# Approximate values from a learned model for possibly hypothetical materials (not simulated directly)

Q: What does ML-r2SCAN give for the interchange of one Au atom and one Ca atom in Ca2AuSe (calcium gold selenide) [No. 63] (charge: 0)?
A: The close anti-site pair energy is 3.05 eV.

Task: estimate the ML-r2SCAN result for a (100)-oriented surface of Ca3Sn2O7 (calcium tin oxide) [No. 42].
Answer: ionisation energy 4.97 eV

Q: What does ML-r2SCAN give for ThCr2Si2-type As2Rh2Sr?
A: The ρ(300 K) is 53 μΩ cm.

Q: What does ML-r2SCAN give for the Pt3Re–ZrO2 interface (remark: a learned potential made the glass)?
A: The unrelaxed W_sep is 1.72 J/m².

Task: estimate the ML-r²SCAN with HSE06's shift result for melt-quenched amorphous ZnO-Y2O3 (molar ratio 74.2:25.8) (remark: a learned potential made the glass; this method failed a lab check).
Answer: predicted Tauc band gap 3.36 eV

Task: estimate the ML-r2SCAN result for the Ca-Hf-V-Rh compound Ca3HfV10Rh2 [No. 139].
Answer: ħω_p 2.36 eV

Q: What does ML-r2SCAN give for C2OTi3 (10-10) [No. 194]?
A: The work function is 3.60 eV.

Task: estimate the ML-HSE06 result for Al2Ca4HfO11Ti [No. 2].
Answer: predicted E_gap 4.70 eV

Q: What does ML-HSE06 give for apatite-type Ba10O24P6S (0001) (from the bulk band edges)?
A: The ionisation energy is 4.26 eV.

Q: What does ML-HSE06 give for ClIn2O4P [No. 29]?
A: The high-frequency dielectric constant ε_∞ is 3.75.

Task: estimate the ML-r²SCAN+rVV10 result for Sc2TiO5 (scandium titanium oxide) [No. 59].
Answer: effective mass of holes 2.11 m_e

Task: estimate the ML-r²SCAN+rVV10 with HSE06 band edges result for the Sn(100)–monolayer MoSSe (Se side down) interface (remark: this method failed a lab check).
Answer: n-type Schottky barrier 0.84 eV

Task: estimate the ML-r²SCAN with HSE06 band edges result for N on Pt's site in PtN2 [Pm] (in the growth that favours it most) (remark: further charges may be stable).
Answer: defect formation energy at mid-gap 4.10 eV

Q: What does ML-r2SCAN give for PSb2Sc4Se (001) [No. 10]?
A: The E_ads(O) from r2SCAN is -0.99 eV.

Q: What does ML-r²SCAN+D3 give for melt-quenched amorphous As28S25Ge18Te15Ga14 (remark: a learned potential made the glass)?
A: The per-atom formation energy is -0.16 eV atom⁻¹.

Q: What does ML-r2SCAN give for CuSc15O24 (copper scandium oxide) [No. 148]?
A: The effective mass of holes is 7.7 m_e.

Q: What does ML-r²SCAN with HSE06 band edges give for ErAu on BAs(110) (remark: this method failed a lab check; 4f levels left out)?
A: The n-type Schottky barrier is 1.51 eV.

Task: estimate the ML-r²SCAN with hybrid band edges result for the Al0.7Si0.3O1.65/Si interface (remark: a learned potential made the glass; this method failed a lab check).
Answer: ΔE_c (barrier for electrons) 1.86 eV

Q: What does ML-r2SCAN give for Cu8Co7AlO16 (copper cobalt aluminum oxide) [No. 1]?
A: The ε_∞ (r2SCAN) is 8.2.

Q: What does ML-r2SCAN give for Ca in Ru at 650 K?
A: The intergranular segregation free energy is -1.15 eV.

Q: What does ML-r²SCAN+rVV10 give for C8DyF8NO9 [No. 2]?
A: The effective mass of holes is 18.0 m_e.

Q: What does ML-r²SCAN+rVV10 with HSE06 band edges give for a Cs2GeF6(111)/AlP(110) stack?
A: The valence band offset ΔE_v (positive if lower in AlP) is -4.50 eV.

Q: What does ML-r2SCAN give for V3Cu2 [C2/m]?
A: The formation energy from the elements is 0.03 eV atom⁻¹.

Q: What does ML-r2SCAN give for the (210) surface of La2PbO4 [Pnma]?
A: The ionisation energy is 4.73 eV.